Estimates, from a fitted model

Table. ML-estimated lattice thermal conductivity [W/(m K)].
NiSb2Te: 2.6
Eu3CdAg16Sb6P2: 0.44
CuCdNaSe₃: 1.0
Pr₀.₅₄Ce₀.₃₆Os₄As₁₂: 3.4
MgZrNi₂Sb₂: 3.5
Ca5Ga2Ir6: 3.6
AgNi₂S₃: 2.9
Tl₂Ni₃Se₆: 2.2